A fitted model's guesses for real and hypothetical materials:

## Ag$_{4}$(ClH$_{2}$)(OH)$_{2}$F$_{5}$(101) surface [Pm]
ML-r²SCAN results
surface energy: 0.23 J/m²

## VPt$_{5}$(10-10) surface [P6/mmm]
ML-r²SCAN results
surface energy: 1.89 J/m²

## Ba2Sr2SbPH2 [P21/m], (102) surface
ML-r²SCAN+rVV10 results
surface energy: 0.62 J/m²

## Y$_{2}$PuPd$_{3}$(01-13) surface [P3m1]
ML-r²SCAN results
surface energy: 1.15 J/m²

## SrGeSe$_{3}$(11-3) surface [C2/m]
ML-r²SCAN+rVV10 results
surface energy: 0.42 J/m²

## Sc$_{2}$SnS$_{5}$(100) surface [C2/m]
ML-r²SCAN results
surface energy: 0.27 J/m²

## Bi$_{5}$Sn$_{3}$O(11-24) surface [P6$_{3}$/mcm]
ML-GGA-PBEsol results
surface energy: 0.32 J/m²

## CuFeTeS [P3m1], (0001) surface
ML-r²SCAN results
surface energy: 0.26 J/m²

## Be$_{4}$P$_{2}$ICl(105) surface [I-42m]
ML-r²SCAN+rVV10 results
surface energy: 0.67 J/m²

## Hg$_{3}$Sb$_{2}$SeI$_{2}$(10-17) surface [R-3m]
ML-r²SCAN+rVV10 results
surface energy: 0.31 J/m²

## SrFe$_{2}$Mn$_{2}$ThO$_{8}$(101) surface [P4/mmm]
ML-r²SCAN results
surface energy: 1.10 J/m²

## SrPt3Al2 [P6/mmm], (10-11) surface
ML-r²SCAN results
surface energy: 1.48 J/m²